Estimates for ideal, clean interfaces

When Au(111) on top of Si-ended Ti3SiC2(0001) is calculated with ML-r2SCAN+rVV10 (remark: this method has passed no lab check, and failed one on pairs that react), the reversible work per unit area to separate the interface into two free surfaces is 2.84 J/m².
When the P63/mmc Zr(10-11)/Pmmn Ag3Sn(100) interface is calculated with ML-r2SCAN+rVV10, the work per unit area to separate the interface into two free surfaces is 2.73 J/m².
When the Pm-3m MgAg(110)/Pmc21 AlGaN2(010) [wurtzite (10-10)] interface is calculated with ML-r2SCAN+rVV10 (remark: this method failed a lab check: work of separation), the work per unit area to separate the interface into two free surfaces is 1.66 J/m².
When the P-3m1 CaZn2P2(10-11)/Pnma LaAsTe(001) interface is calculated with ML-r2SCAN+rVV10, the work per unit area to separate the interface into two free surfaces is 0.86 J/m².
We ran ML-r2SCAN+rVV10 on Pm-3m NbIr3(111) on Cmcm InBr(010) (remark: this method failed a lab check: work of separation) and found that its work per unit area to separate the interface into two free surfaces is 1.38 J/m².
We ran ML-r2SCAN+rVV10 on Fd-3m Bi2Ir2O7(111) on R-3m Bi2Te2S(0001) (remark: this method failed a lab check: work of separation) and found that its work per unit area to separate the interface into two free surfaces is 0.65 J/m².
When the Fm-3m HoS(100)/P63/mmc WS2(0001) interface is calculated with ML-r2SCAN+rVV10 (remark: this method failed a lab check: work of separation), the work per unit area to separate the interface into two free surfaces is 0.8 J/m².
We ran ML-r2SCAN+rVV10 on the Fm-3m VH2(111)/I-42d AgGaTe2(110) interface (remark: this method failed a lab check: work of separation) and found that its work per unit area to separate the interface into two free surfaces is 0.62 J/m².
We ran ML-r2SCAN+rVV10 on the P42/mcm AgTaF6(001)/Immm K2PtS2(001) interface and found that its work per unit area to separate the interface into two free surfaces is 1.13 J/m².
When the P6/mmm ThNi2(10-11)/P42/nmc ZrO2(001) interface is calculated with ML-r2SCAN+rVV10 (remark: this method failed a lab check: work of separation), the work per unit area to separate the interface into two free surfaces is 1.75 J/m².
When Pnma LaCrO3(110) on R-3 ZnPdF6(01-12) is calculated with ML-r2SCAN+rVV10, the work per unit area to separate the interface into two free surfaces is 1.38 J/m².
We ran ML-r2SCAN+rVV10 on Pnnm NiSb2(010) on Fm-3m Ag(111) and found that its work per unit area to separate the interface into two free surfaces is 1.4 J/m².